Estimates for ideal, clean interfaces

Formula, Functional, Remark, Result
orthorhombic Pd₃S (001)/hexagonal titanium (10-11) junction, ML-predicted r2SCAN+rVV10, -, work of separation (WoS) 4.36 J m-2
tetragonal copper cadmium germanium selenide (001)/tetragonal barium calcium tungstate (110) junction, ML-predicted r2SCAN+rVV10, -, work of separation (WoS) 0.93 J m-2
P6/mmm ScB2(10-11) on Fd-3m ZrMo2(110), ML-predicted r2SCAN+rVV10, -, work of separation (WoS) 3.98 J m-2
Pm-3m SrTiO3(110) on Fddd Ag2SO4(011), ML-predicted r2SCAN+rVV10, -, work of separation (WoS) 1.41 J m-2
cubic nickel disilicide (111)/orthorhombic gallium (001) junction, ML-predicted r2SCAN+rVV10, -, work of separation (WoS) 1.51 J m-2
rhombohedral KLaO₂ (10-14)/cubic SrN₂O₆ (110) junction, ML-predicted r2SCAN+rVV10, -, work of separation (WoS) 0.54 J m-2
Fm-3m TaC(100) on Cmc21 K2S3(010), ML-predicted r2SCAN+rVV10, this method failed a lab check: work of separation, work of separation (WoS) 1.04 J m-2
trigonal Zr₅Te₆ (11-20)/monoclinic Nb₂Se₃ (10-1) junction, ML-predicted r2SCAN+rVV10, -, work of separation (WoS) 0.94 J m-2
P63/mmc Ru(0001) on C2/m Pt3Si(10-1), ML-predicted r2SCAN+rVV10, -, work of separation (WoS) 3.92 J m-2
tetragonal NbRu (101)/cubic rubidium auride oxide (110) junction, ML-predicted r2SCAN+rVV10, this method failed a lab check: work of separation, work of separation (WoS) 1.75 J m-2
cubic PaIr₃ (110)/cubic HoRh (100) junction, ML-predicted r2SCAN+rVV10, -, work of separation (WoS) 4.67 J m-2
Cmcm TiSi2(010) on Im-3m V(110), ML-predicted r2SCAN+rVV10, -, work of separation (WoS) 5.1 J m-2
lead fluoride (110) covered by cerium (001), ML-predicted r2SCAN+rVV10, this method failed a lab check: a work of adhesion's change between two substrates, interfacial cleavage energy 2.47 J m-2
hexagonal Ti₂GaN (0001)/cubic SnF₃ (100) junction, ML-predicted r2SCAN+rVV10, this method failed a lab check: work of separation, work of separation (WoS) 3.75 J m-2
Cmcm ZrGe2(010) on C2/m NbTe2(10-1), ML-predicted r2SCAN+rVV10, -, work of separation (WoS) 1.25 J m-2
cubic MgCu₂ (110)/titanium disilicide (021) (Cmcm) junction, ML-predicted r2SCAN+rVV10, -, work of separation (WoS) 2.77 J m-2
I4/mmm In(001) on Fm-3m K2PdCl6(110), ML-predicted r2SCAN+rVV10, this method failed a lab check: work of separation, work of separation (WoS) 0.8 J m-2
Cd(0001) on ZrN(001) (rock salt structure), ML-predicted r2SCAN+rVV10, "this method has passed no lab check, and failed one on pairs that react", interfacial cleavage energy 1.34 J m-2
Cmcm HfSi2(010) on P4/mmm MnAl(201), ML-predicted r2SCAN+rVV10, -, work of separation (WoS) 3.4 J m-2
tetragonal dicobalt boride (110)/rhombohedral Sb₂TeSe₂ (0001) junction, ML-predicted r2SCAN+rVV10, this method failed a lab check: work of separation, work of separation (WoS) 2.06 J m-2
tetragonal copper zinc germanium sulfide (001)/orthorhombic La₃TaO₇ (100) junction, ML-predicted r2SCAN+rVV10, -, work of separation (WoS) 1.18 J m-2
cubic TiW (110) [bcc (110)]/hexagonal Pt₂Ge (10-10) junction, ML-predicted r2SCAN+rVV10, -, work of separation (WoS) 4.79 J m-2
trigonal dititanium oxide (01-11)/tetragonal tin (100) junction, ML-predicted r2SCAN+rVV10, -, work of separation (WoS) 2.12 J m-2
P6/mmm YCu5(0001) on P63/mmc Ru(0001), ML-predicted r2SCAN+rVV10, -, work of separation (WoS) 4.17 J m-2
zirconium disilicide (001) covered by silver (001), ML-predicted r2SCAN+rVV10, "this method has passed no lab check, and failed one on pairs that react", interfacial cleavage energy 2.08 J m-2
Pnma Ca2Si(001) on P4/nmm Ba2OTe(001), ML-predicted r2SCAN+rVV10, -, work of separation (WoS) 0.49 J m-2
hexagonal zinc (0001)/cubic cobalt disilicide (110) junction, ML-predicted r2SCAN+rVV10, -, work of separation (WoS) 2.13 J m-2
cubic ScPd₃ (100)/rhombohedral sodium yttrium sulfide (10-14) junction, ML-predicted r2SCAN+rVV10, this method failed a lab check: work of separation, work of separation (WoS) 1.59 J m-2
tungsten dioxide (111) covered by ruthenium aluminide (110), ML-predicted r2SCAN+rVV10, "this method has passed no lab check, and failed one on pairs that react", interfacial cleavage energy 2.29 J m-2
rhombohedral PtCoO₂ (11-20)/cubic palladium (100) junction, ML-predicted r2SCAN+rVV10, -, work of separation (WoS) 2.58 J m-2
cubic cobalt monosilicide (110)/orthorhombic GaO₂H (100) junction, ML-predicted r2SCAN+rVV10, this method failed a lab check: work of separation, work of separation (WoS) 0.53 J m-2
tetragonal zirconia (001)/monoclinic lanthanum oxyorthosilicate (100) junction, ML-predicted r2SCAN+rVV10, -, work of separation (WoS) 1.74 J m-2